Estimated by a model fitted to DFT

CuAu-I ordered InGaAs2 [P-4m2], 1NN complex of the Be_Ga substitutional defect with interstitial Cu, an ordered alloy; ML-predicted HSE06; binding energy in the neutral charge state: 1.11 eV
rhombohedral LaAlO3, N at an O site paired with P in place of one Al atom; surrogate HSE06; charge-neutral pair binding energy: 2.87 eV